Compound; Symmetry; Functional; Resistivity times mean free path [×10⁻¹⁶ Ω m²]
CoAgSb₂; P4/mmm; ML-r²SCAN; 14.1
Sc₃Si₂Ge₂Pt₄; P6₃/mmc; ML-r²SCAN; 24.2
La₂SmNiRu₂; Immm; ML-r²SCAN; 19.0
Y₂Ti₃; C2/m; ML-r²SCAN; 33.2
MgHfMn₂; P3; ML-r²SCAN; 50.7
YIr₄P₂; P4₂/mnm; ML-r²SCAN; 16.8
LuIn3; Pm-3m; ML-r²SCAN; 10.9
La6PaS8; I4/mmm; ML-r²SCAN; 20.4
AlSn₆Se₈; Fm3̄m; ML-r²SCAN+rVV10; 39.2
AgZnAl; I4mm; ML-r²SCAN; 9.7
BaCaAg; P21/c; ML-r²SCAN; 33.1
Y5Ga2Al; I4/mcm; ML-r²SCAN; 36.8